Estimates, from a fitted model

For each compound: ML-estimated bandgap [eV]; ML-estimated atomic volume [Å³]
AlTiO4: 3.78 10.85
Te0.9Se0.1: 0.47 32.7
Cd3BeSe4: 2.27 24.8
Sc15Se22: 1.54 23.8
CrB2Br2O11: 2.70 13.59
NiZnSe2: 0.89 19.41
Zr0.98Nb0.02O2: 5.16 11.38
Na13Tl2Sb9: 0.53 29.2
Ca11V6O26 (space group P-1): 3.10 13.97
Zn2.73Al0.1746Au0.0054N2: 1.77 11.67
K0.1Cs0.9Cl: 7.97 36.4
Sr0.98La0.02SnO3: 4.39 13.16
YKSe2: 3.27 28.6
rubidium hexabromoplatinate(IV) (Rb2PtBr6): 1.81 31.6
CsTaMoO6 (space group Fd-3m): 3.20 16.04
EuIr4In0.15Tl1.85Ge4: 0.29 19.22